# Approximate values from a learned model for materials that may not exist

ML-r2SCAN on a learned potential's paths predicts that migration of the S vacancy in tetragonal V5S4 [I4/m] (path: the easiest) has a barrier height for migration of 2.0 eV.
ML-r2SCAN on a learned potential's paths gives interstitial Bi diffusion in orthorhombic Rh2Bi [Pnma] (path: the easiest) a barrier height for migration of 0.7 eV.
ML-r2SCAN on a learned potential's paths gives Na migration by the interstitial mechanism in Na5VO5 [Pbcm] (charge: 2, path: the easiest) a barrier height for migration of 0.2 eV.
ML-r2SCAN on a learned potential's paths gives migration of the Zr vacancy in orthorhombic Sc2ZrO5 [Pnma] (ion charge: 1, path: the easiest) a barrier height for migration of 2.5 eV.
ML-r2SCAN on a learned potential's paths predicts that migration of the Ag vacancy in rhombohedral AgYO2 [R-3m] (ion charge: 1, path: the easiest) has a barrier height for migration of 0.8 eV.
ML-HSE06 on a learned potential's paths predicts that migration of the Sr vacancy in rhombohedral Sr7Ru2O12 [R32] (ion charge: 2, path: the easiest) has a barrier height for migration of 1.0 eV.
ML-HSE06 on a learned potential's paths predicts that As migration by the vacancy mechanism in Sr3Ga2As4 [C2/c] (charge: -3, path: the easiest) has a barrier height for migration of 0.9 eV.
ML-HSE06 on a learned potential's paths predicts that interstitial S diffusion in hexagonal CsLaS2 [P63/mmc] (path: the easiest) has a barrier height for migration of 0.6 eV.